Values estimated by a neural network (not first-principles results).

Calculations on Y4Si2Pd19Au18 (space group Immm) with ML-r2SCAN meta-GGA yield a lightness (L*) of 79.1.
With ML-r2SCAN meta-GGA, we obtain for Ni4RuZn5 (space group P4/mmm, #123) a lightness (L*) of 80.6.
Calculations on MgZr2ScTi2Be (space group Cmmm, #65) with ML-r2SCAN meta-GGA yield a lightness (L*) of 80.8.
With ML-r2SCAN meta-GGA, we obtain for SrCa3Mg2Si2Ir (space group Pmm2, #25) a lightness (L*) of 75.3.
Calculations on Mg3Rh4Bi (space group R-3m, #166) with ML-r2SCAN meta-GGA yield a lightness (L*) of 79.1.
Calculations on Ba2In2Sb2P (space group P-1, #2) with ML-r²SCAN+rVV10 yield a lightness (L*) of 72.1.
With ML-r2SCAN meta-GGA, we obtain for Sc3CrNi2Ge3 (space group P-3) a lightness (L*) of 75.3.
With ML-r2SCAN meta-GGA, we obtain for Sc4Mg3Au (space group P4/mmm, #123) a lightness (L*) of 77.5.
Calculations on ScNiZn11 (space group C2/m, #12) with ML-r2SCAN meta-GGA yield a lightness (L*) of 79.3.
Calculations on Ca2Mg3Ir2Al (space group Cm) with ML-r2SCAN meta-GGA yield a lightness (L*) of 79.6.
With ML-r2SCAN meta-GGA, we obtain for Pb3HgO (space group Cmcm, #63) a lightness (L*) of 75.5.
With ML-r2SCAN meta-GGA, we obtain for SrPt5Co2 (space group Immm, #71) a lightness (L*) of 81.6.
With ML-r2SCAN meta-GGA, we obtain for BaAu4Ge2 (space group C2/m, #12) a lightness (L*) of 79.1.
Calculations on La5FeNi2 (space group Pbam) with ML-r2SCAN meta-GGA yield a lightness (L*) of 80.5.
With ML-r2SCAN meta-GGA, we obtain for Na14Cr7In2N15 (space group C2/m, #12) a lightness (L*) of 56.4.
With ML-r2SCAN meta-GGA, we obtain for O3Ga4Si2 (space group C2/m, #12) a lightness (L*) of 74.2.